Neither calculated nor measured, every value below is a machine-learned model's estimate of what the named method would find. Some random noise has been added.

Surrogate HSE06 predicts the binding energy (neutral pair relative to its separate neutral parts, positive if bound) for Ti at an interstitial site and the Cr_i defect on neighbouring sites in quartz-type GeO2 to be -0.4 eV.
The table lists the surrogate r2SCAN dopant segregation energy (best interface site relative to the semiconductor interior, negative if the interface is preferred) for the O interstitial placed at the TiRh3-on-Si(001) interface (remark: an idealized interface) as -0.70 eV.
We report the surrogate r2SCAN bulk-to-interface transfer energy (dopant energy at the best interface site minus that in the semiconductor) for an interface between Fe3Si and Si(111) containing an extra Mn atom between lattice sites (remark: an idealized interface) as -2.3 eV.
If you need the pair stabilization energy (energy saved by combining two neutral defects into a neutral complex) for an interstitial Pd atom taken up by an empty O lattice site in rutile SnO2, surrogate HSE06 gives 2.7 eV.
The neutral binding energy (referenced to the two isolated neutral defects, positive if pairing is favoured) that surrogate HSE06 assigns to an interstitial Zn atom and one Sc atom in place of a host Ge atom side by side in rutile GeO2 is 3.7 eV.
Within surrogate r2SCAN+rVV10, the work of separation (relaxed, with the impurity staying on whichever surface gives the lower energy) for CuZn(110)/HfO2(111) (baddeleyite structure) with H at a coverage of 0.62 ML between film and substrate (remark: this method failed a lab check: a work of adhesion's change between two substrates) comes to 0.8 J/m².
Note on the first-neighbour pair formed by a single Li interstitial and B at an interstitial site in wurtzite GaN: neutral binding energy (referenced to the two isolated neutral defects, positive if pairing is favoured) with surrogate HSE06 is 0.6 eV.
